# Approximate values from a learned model for real and hypothetical materials

amorphous Ti78Sc22 oxide
functional: an ML model of a learned potential
dens.: 4.3 g/cm^3

Bi2P4O13 in C2/c
functional: ML-r2SCAN+rVV10
hole effective mass m_p*: 4 m_e

CuPd(110) on NiSi(111) (MnP structure)
functional: ML-r2SCAN+rVV10
remark: this method failed a lab check
W_sep: 3.5 J/m^2

amorphous As oxide
functional: an ML model of a learned potential
dens.: 3.5 g/cm^3

1T-TaSe2/single-layer InSe junction
functional: ML-r2SCAN+rVV10
unrelaxed work of adhesion: 0.2 J/m^2

melt-quenched amorphous GaBHfZrOx (Ga:B:Hf:Zr = 59:24:9:8)
functional: ML-r2SCAN+rVV10
remark: a learned potential made the glass
ΔE_f: -2.4 eV per atom

ZnS (001) covered by Ni2In
functional: ML-DFT (r2SCAN)
energy per unit interface area: 0.4 J/m^2

In2AlAs3 in I-4m2, (001) surface
functional: ML-DFT (r2SCAN)
valence band maximum below the vacuum level: 5.0 eV

Cu8In2Sn in Immm
functional: ML-DFT (r2SCAN)
formation energy: 0.0 eV per atom

Cs2ZrCl6 (110) contacted by Al (111)
functional: ML-r2SCAN+rVV10 with HSE06 band edges
remark: this method failed a lab check
n-type SBH: 0.7 eV

LaHf3N5 in P212121
functional: ML-DFT (r2SCAN)
remark: without LO-TO splitting
highest optical phonon frequency at Γ: 760 cm⁻¹

Fe2MnY6(10-12) in P-3m1, #164
functional: ML-DFT (r2SCAN)
surface energy: 1.0 J/m^2

BaZnSbTe4 in P2/c, neutral Te vacancy, Te-rich
functional: ML-DFT (r2SCAN)
defect formation energy: 0.5 eV

Ag (111) on Li2CO3 (001)
functional: ML-r2SCAN+rVV10
remark: this method failed a lab check
W_sep: 0.4 J/m^2

Mo (110) on Y2Si2O7 (111)
functional: ML-r2SCAN+rVV10 with HSE06 band edges
n-type SBH: 2.0 eV

ZnCd4Te5 in I-4, #82
functional: ML-GW (G₀W₀@r2SCAN)
predicted band gap: 1.9 eV